| Formula | Theory | Remark | n-type SBH [eV] |
|---|---|---|---|
| As(0001) [R-3m] on an InSb(110) [F-43m] substrate | ML-r2SCAN+rVV10 with HSE06 band edges | this method failed a lab check | -0.25 |
| HfW2(110) [Fd-3m] on a CdSiAs2(101) [I-42d] substrate | ML-r2SCAN+rVV10 with HSE06 band edges | this method failed a lab check | 0.77 |
| SrHg(100) [Pm-3m] on a PbSe(100) [Fm-3m] substrate | ML-r2SCAN+rVV10 with HSE06 band edges | this method failed a lab check | -0.31 |
| Zr2InN(0001) [P6_3/mmc] on a NaCl(100) [Fm-3m] substrate | ML-r2SCAN+rVV10 with HSE06 band edges | this method failed a lab check | 1.22 |